Machine-learning estimates, not calculations

Crystal; Symmetry; Case; Method; Remark; Result
zinc-blende GaAs; -; nearest-neighbour configuration of substitutional Cu on the Ga site and Ca on the Ga sublattice; ML-HSE06; shallow levels aren't counted; CBM-referenced depth of ε(-2/-3) 0.45 eV
fluorite CaF2; -; Se on F's site next to interstitial H; ML-predicted HSE06; shallow levels aren't counted; energy of the +1/0 transition below the conduction band bottom 6.42 eV
monoclinic HfO2; P21/c; complex of S at an O site and interstitial Co; surrogate HSE06; shallow levels aren't counted; distance of the +4/+2 level below the conduction band 4.11 eV
HfZrO4; Pc; In replacing a Zr atom next to La in place of one Zr atom, an ordered alloy; ML-predicted HSE06; shallow levels aren't counted; 0/-2 level below the conduction band minimum 4.37 eV